Neural-network predictions for possibly hypothetical materials (not calculations)

According to ML-r²SCAN and r²SCAN+rVV10, Hg₂BeTe₃ in Cc has an εs of 17.3. According to ML-r2SCAN, AlCd on amorphous SiO2 (remark: a learned potential made the glass) has a W_sep (unrelaxed) of 0.31 J/m2.